Fr2O4Se (Pnma, orthorhombic) was studied in ML-r²SCAN, where its widest phonon gap equals 431 cm-1.
Mn4Na2O18Pt3W (R3, rhombohedral) was studied in ML-r²SCAN+U shifted to the HSE06 gap, where its refractive index at long wavelengths equals 2.60.
Ge9Ta (I-4, tetragonal) was studied in ML-r²SCAN, where its reflectance (550 nm) equals 50.7 %.
Ba2NbPd3Si4 (P-4m2, tetragonal) was studied in ML-r²SCAN, where its absorption of a small sphere in water (700 to 1350 nm) equals 5.92 μm²/μm³.
Within ML-r²SCAN, Ag2LuO6Y (P21/c, monoclinic) is found to have a highest phonon frequency of 653 cm-1.
trisodium phosphide (10-10) (P63/mmc, hexagonal) was studied in ML-r²SCAN+rVV10, where its estimated gap at face equals 0.85 eV.
Within ML-r²SCAN, Al3PtGa4 (Pm) is found to have an interband ε2 (1.5 eV) of 44.8.
Within ML-r²SCAN, CuFe3Ge4Y2 (P-4m2, tetragonal) is found to have a largest spin moment within a sphere of 2.71 μB.
Within ML-r²SCAN, CuO8P2Pb2 (C2/m, monoclinic) is found to have a birefringence of 0.090.
C24H20BiCs (I-42m, tetragonal) was studied in ML-r²SCAN and r²SCAN+rVV10, where its electronic polarisability equals 49.0 Å³ per formula unit.
Within ML-r²SCAN+rVV10 and r²SCAN, Mn2P5 (Cc, monoclinic) is found to have a largest thickness coupling k2 of 0.00 %.
Within ML-r²SCAN, Ce6PY23 (Fm-3m, cubic) is found to have an absorption of a small sphere in water (400 to 700 nm) of 19.8 μm²/μm³.